crystal & space group & system & method & remark & result \\
\hline
Cs5Y3Ho2P15H5O50 & P-1 & - & ML-DFT-r2SCAN & without LO-TO splitting & top zone-centre optical mode 2936 cm⁻¹ \\
Se solute in Ti at 750 K & - & - & ML-DFT-r2SCAN & - & segregation free energy at grain boundaries (ΔF_seg) -0.6 eV \\
β-Al1.25Ga0.75O3/β-Al0.75Ga1.25O3 on β-AlIn0.25Ga0.75O3(001) & - & - & an ML model of a dielectric-dependent hybrid + spin-orbit coupling & this method failed a lab check & VBM of β-Al1.25Ga0.75O3 relative to β-Al0.75Ga1.25O3 -0.1 eV \\
PdTe4 & P-3m1 & - & ML-DFT-HSE06 & - & estimated band-gap energy 0.0 eV \\
Ta2SnSe4 & P-1 & - & ML-r2SCAN+rVV10 & - & bulk elastic modulus 49 GPa \\
TiPt2Na & P4222 & - & ML-DFT-r2SCAN & - & Drude plasma energy ħΩ_p 3.8 eV \\
NaLi2TaO4 & C2/c & (100) surface & ML-DFT-r2SCAN & - & ionization potential (IP) 5.0 eV \\
a-Nb16.8Ge13.7O69.5 & - & - & ML-DFT-r2SCAN & a learned potential made the glass & static dielectric constant ε_0 12 \\